Fm-3m Pd(111) on C2/c BiVO4(010) by ML-r2SCAN+rVV10 with HSE06 band edges (remark: this method failed a lab check) => Schottky barrier height for electrons 0.7 eV
Fe4 Mg1 O12 Sr3 (P4/mmm) by ML-r2SCAN+U => formation energy per atom -2.2 eV atom⁻¹
BaGe2O5 (P-1), (110) surface by ML-r2SCAN+rVV10 => E_vac − E_VBM 6.3 eV
Pa-3 PdSb2(110) on F-43m AlSb(110) by ML-r2SCAN+rVV10 with HSE06 band edges (remark: this method failed a lab check) => Schottky barrier height for electrons 1.1 eV
As2 O5 Zr1 (P21) by ML-HSEsol => predicted energy band gap 4.4 eV
melt-quenched amorphous Ta14.5Bi12.2Ti6.3O67.1 by ML-r2SCAN+rVV10 (remark: a learned potential made the glass) => E 76 GPa
amorphous La52Al36As12 oxide by ML-HSE06 (remark: a learned potential made the glass) => predicted energy gap including band tails 5.1 eV
P4mm PbTiO3(210) on P-3m1 SrMg2As2(0001) by ML-r2SCAN+rVV10 with HSE06 band edges => VBO (PbTiO3 − SrMg2As2) -1.9 eV
Mg1 O6 V2 (C2/m), Mg diffusion via vacancies, ion charge: 2, path: the easiest by ML-HSE06 on a learned potential's paths => migration energy barrier 1.0 eV
Hf7 N20 Nb12 (P-6m2), (0001)-oriented surface by ML-r2SCAN => work function Φ 6.4 eV
AgNbO3/CaZr0.75Sn0.25O3 on SrZrO3(001) by an ML model of a dielectric-dependent hybrid with spin–orbit coupling (remark: this method failed a lab check) => CBO (CaZr0.75Sn0.25O3 − AgNbO3) 2.7 eV
Li1 Y3 Zn2 (P-3m1), (10-12)-oriented surface by ML-RPBE => oxygen adsorption energy calculated with the RPBE functional -3.0 eV
Ba1 Er2 Te4 (P21/m) by ML-r2SCAN => lattice contribution to the thermal conductivity at 300 K (directional average, single isotope per element, r2SCAN + BTE) 1.6 W/mK
Hf1 O3 Sr1 (Pnma), Mo at the Hf position (MoHf) by ML-r2SCAN with HSE06 band edges (remark: further charges may be stable) => acceptor ionization energy (0/−) 4.3 eV
MoB2O6 (Pmn21) by ML-r2SCAN+U+rVV10 => predicted energy band gap 3.2 eV
largely disordered Ca3Al in contact with SiO2 by ML-r2SCAN (remark: a learned potential made the glass) => work of separation with slabs frozen at the interface geometry 3.4 J m⁻²
Cc Cu2GeSe3(010) covered by Cmc21 K2S3(100) by ML-r2SCAN+rVV10 with HSE06 band edges => VBO (K2S3 − Cu2GeSe3) -0.9 eV
InGaAs (In content 93.75%)/In0.0625Al0.625Ga0.3125Sb interface, strained to In0.375Al0.625As (001) by ML-HSE06 with spin–orbit coupling (remark: this method failed a lab check) => CBO (In0.0625Al0.625Ga0.3125Sb − In0.9375Ga0.0625As) 1.0 eV
Ir1 Rh5 W2 (Pmn21) by ML-r2SCAN => plasma energy ħω_p 3.9 eV
As1 C1 Hf1 Ti1 (I4mm) by ML-LDA => bulk modulus 188 GPa
Ba2 F1 N1 (R-3m), neutral missing N atom (VN), N-rich conditions by ML-r2SCAN => E_f 2.2 eV
Cu3 Te4 W1 (C2/m) by ML-r2SCAN => intrinsic resistivity at 300 K 114 uOhm cm
Sr3Al2As4 (C2/c), Si on Al's site by ML-HSE06 (remark: further charges may be stable) => acceptor ionization energy (0/−) 1.5 eV
Mg8Cd3BeS12 (P1), Al on Be's site by ML-HSE06 (remark: further charges may be stable) => (+/0) donor level above the valence band 3.7 eV
VIr3/CdSe(0001) Schottky junction by ML-r2SCAN => areal energy density of the interface 1.5 J m⁻²
melt-quenched amorphous Mg35.4Nb8.3O56.2 by ML-r2SCAN+rVV10 (remark: a learned potential made the glass) => ΔE_form -2.9 eV atom⁻¹
ordered Cs0.25Rb0.75Ag2Te2 (P3m1), (0001)-oriented surface by ML-r2SCAN+rVV10 => work function Φ 2.9 eV
TbGeSe3 (R-3), (0001) surface by ML-r2SCAN+rVV10 (remark: 4f levels left out) => E_vac − E_VBM 6.6 eV
melt-quenched amorphous Hf–Lu–O–N (31.1 at.% Hf, 8.8 at.% Lu, 30.1 at.% O and 30.1 at.% N) by ML-r2SCAN+rVV10 (remark: a learned potential made the glass) => gravimetric density 10.0 g/cc
Ca1 Pb1 Te2 (P4/mmm), temperature: 300 by ML-r2SCAN => lattice contribution to the thermal conductivity at 300 K (directional average, single isotope per element, r2SCAN + BTE) 2.3 W/mK
SrCdSc4O8 (R3m) by ML-HSE06 => predicted energy band gap 4.7 eV
O4 Sn3 Sr1 (P-62c), (0001)-oriented surface by ML-r2SCAN => E_vac − E_VBM 5.0 eV